Machine-learning estimates, not calculations

crystal	space group	case	theory	remark	result
wurtzite GaN	P63mc	complex of B at a Ga site and B in place of one Ga atom	surrogate HSE06	-	binding energy in the neutral charge state -0.05 eV
Pt	Fm-3m	Zr(Pt) diffusing via V(Pt), fcc	estimated r2SCAN	-	migration barrier 1.62 eV
α-quartz GeO2	P3121	complex of Cl replacing an O atom and S on the O site	ML-predicted HSE06	shallow levels aren't counted	energy of the +1/0 transition above the valence band top 5.02 eV
ZrSiO4	I41/amd	interstitial Sn atom in the +4 charge state, zircon-type	ML-predicted r2SCAN	-	rate-limiting migration barrier 1.26 eV
monoclinic HfO2	-	extra, interstitial cobalt atom beside tungsten substituting for hafnium	surrogate HSE06	-	reaction energy gain for W_Hf(-1) + Co_i(0) → W_Hf–Co_i(-1) 0.82 eV
4H-SiC	-	Al_Si-Sn_C pair	estimated HSE06	-	stabilization energy of the pair in Al_Si(-1) + Sn_C(+1) → Al_Si–Sn_C(0) 0.86 eV
Al2O3	R-3c	lutetium migration by the interstitial mechanism, corundum, charge +3	ML-estimated r2SCAN	-	migration energy 4.15 eV
LaAlO3	R-3c	interstitial Mo in the +1 charge state, rhombohedral	surrogate r2SCAN	-	rate-limiting migration barrier 2.09 eV
β-Si3N4	-	1NN complex of Cd occupying one Si site with a single C atom replacing N	surrogate HSE06	shallow levels aren't counted	ε(+1/0) referenced to the valence band edge 1.05 eV
zinc-blende AlAs	F-43m	Sb_Al substitution next to silicon on the aluminum site	ML-estimated HSE06	-	charge-conserving binding energy for Sb_Al(+2) + Si_Al(+1) → Sb_Al–Si_Al(+3) -0.64 eV
zinc-blende GaAs	-	Si-on-As substitution adjacent to K at an interstitial site	surrogate HSE06	-	pair binding energy (Si_As(-1) + K_i(+1) → Si_As–K_i(0)) 0.39 eV
wurtzite BeO	P63mc	B on the Be sublattice with the Ba-on-Be substitution as its nearest neighbour	ML-HSE06	shallow levels aren't counted	transition level above valence band (+1/-1) 7.17 eV
monoclinic ZrO2	P21/c	oxygen vacancy paired with a F_i interstitial	surrogate HSE06	-	binding energy (positive if they attract) (v_O(0) + F_i(-1) → v_O–F_i(-1)) 0.75 eV
AlN	P63mc	migration of interstitial S, wurtzite, charge +2	ML-r2SCAN	-	long-range migration barrier 1.61 eV
crystalline InGaZnO4, with Ga and Zn ordered in rows	-	Be_Zn substitution paired with an I_O substitution	ML-predicted HSE06	-	binding energy for Be_Zn(+1) + I_O(+2) → Be_Zn–I_O(+3) 0.95 eV
wurtzite ZnO	-	Si on Zn's site next to interstitial K	ML-estimated HSE06	-	stabilization energy of the pair in Si_Zn(+2) + K_i(+1) → Si_Zn–K_i(+3) -1.01 eV
α-quartz SiO2	-	Zn on the Si sublattice and C at an interstitial site on neighbouring sites	ML-estimated HSE06	-	fixed-charge binding energy (q = -2) 0.54 eV
litharge-type SnO	-	nearest-neighbor pair of tantalum substituting for tin and an antimony atom occupying a tin site	surrogate HSE06	-	binding energy (positive if they attract) (Fermi level at the valence band's top) -0.16 eV
HfZrO4	Pc	complex of a P_Zr substitution and a vacant hafnium site, an ordered alloy	ML-estimated HSE06	shallow levels aren't counted	ε(-5/-7) referenced to the valence band edge 5.54 eV
MoS2	-	P interstitial in charge state -1, bulk 2H	ML-estimated r2SCAN	-	energy barrier for diffusion (excluding formation) 0.99 eV
anatase TiO2	-	interstitial F atom in charge state +1	ML-predicted HSE06	-	energy barrier for diffusion (excluding formation) 1.97 eV
Sc2O3	Ia-3	Be migration by the interstitial mechanism, bixbyite, charge +2	surrogate r2SCAN	-	hopping barrier for long-range diffusion 1.75 eV
diamond cubic Si	Fd-3m	Ag_Si-Al_Si complex	ML-HSE06	-	neutral-state association energy 1.37 eV
In0.5Ga0.5As, with In and Ga in alternate (001) planes (the real alloy is mostly random)	-	nearest-neighbour pair of an empty In lattice site and a vacancy left by a missing In atom	estimated HSE06	-	energy gain upon v_In(-1) + v_In(0) → v_In–v_In(-1) 1.06 eV